Q: What does ML-HSE06+SOC give for the In0.75Al0.1875Ga0.0625As/GaAs0.5Sb0.5 heterojunction on a (110) GaSb substrate (remark: this method failed a lab check)?
A: The ΔE_c (GaAs0.5Sb0.5 relative to In0.75Al0.1875Ga0.0625As) is 0.1 eV.